These calculated values have been blurred a little, so none is exact

compound; space group; system; theory; remark; result
gallium(III) nitride; -; Be–vacancy defect pair (Be_Ga–Va_Ga); approximate HSE06; "Be_Ga–v_Ga(+1) can rearrange into a lower defect; the host may rearrange around Be_Ga–v_Ga(+1); Be_Ga–v_Ga(0) can rearrange into a lower defect; Be_Ga–v_Ga can rearrange into a lower defect"; transition level ε(+/0) measured from the VBM 0.73 eV
4H-silicon carbide; P63mc, No. 186; Sc–H defect pair (Sc_Si–H_i); approximate HSE06; at or just beyond a band edge in HSE06; transition level ε(+/0) measured from the VBM 0.22 eV
silicon; -; Ga-vacancy complex (Ga_Si–Va_Si); approximate HSE06; -; transition level ε(+/0) measured from the VBM 0.54 eV
α-aluminum oxide; R-3c, No. 167; Mg–Ti defect pair (Mg_Al–Ti_Al); approximate HSE06; -; binding energy of the complex for Mg_Al[-] + Ti_Al[0] ⇌ (Mg_Al-Ti_Al)[-] (positive = bound) 0.26 eV
monoclinic HfO2; P21/c; C on O's site next to Mg on Hf's site; approximate HSE06; -; binding energy of the complex for C_O[2-] + Mg_Hf[2-] ⇌ (C_O-Mg_Hf)[4-] (positive = bound) -1.13 eV
beta-gallium(III) oxide; -; N–H defect pair (N_O–H_i); approximate HSE06; -; binding energy of the complex for neutral defects (positive = bound) 3.61 eV
HZO; Pc, No. 7; Ga–Ti defect pair (Ga_Hf–Ti_Hf), alloy in an ordered configuration; approximate HSE06; "some electrons of Ga_Hf–Ti_Hf(-4) may be the host's own; the host may rearrange around Ga_Hf–Ti_Hf(-4)"; binding energy of the complex for Ga_Hf[2-] + Ti_Hf[2-] ⇌ (Ga_Hf-Ti_Hf)[4-] (positive = bound) -0.27 eV